Predictions of a model fitted to DFT for materials that may not exist:

We ran ML-r2SCAN meta-GGA on HfNb3C4 (space group R-3m, rhombohedral) and found that its reflectance at a wavelength of 650 nm is 46.5 %.